Estimates for ideal, clean interfaces

formula & method & W_sep [J/m2] \\
\hline
tetragonal PbClF(001)/rhombohedral Ba₃Nb₂O₈(011̄2) junction & estimated r²SCAN+rVV10 & 0.48 \\
monoclinic TaAs₂(101̄)/hexagonal SrPd₅(101̄0) junction & estimated r²SCAN+rVV10 & 2.58 \\
monoclinic TaSe₃(001)/full-Heusler Co₂FeAl(111) junction & estimated r²SCAN+rVV10 & 2.4 \\
hexagonal WN(101̄0)/tetragonal TiSb₂(110) junction & estimated r²SCAN+rVV10 & 1.66 \\